Estimates, from a fitted model

compound | ML-estimated enthalpy of formation from the elements [eV/atom]
CoN2.82As0.1: 0.48
NaGaF<sub>4</sub>: -3.01
W<sub>3</sub>P<sub>2</sub>: -0.30
Li<sub>3</sub>Ca<sub>3</sub>WN<sub>5</sub>: -0.99
CrAs2: -0.22
GeB<sub>2</sub>H<sub>10</sub>: 0.04
ZrSb: -0.90
MnSbP: -0.25